{"compound": "KGeBi", "space_group": "P6₃mc, No. 186", "method": "ML-r2SCAN+rVV10", "formation energy [eV per atom]": -0.24}
{"compound": "Ba₂Ir₄PtSi₃", "space_group": "P-4m2, No. 115", "method": "ML-r2SCAN", "formation energy [eV per atom]": -0.71}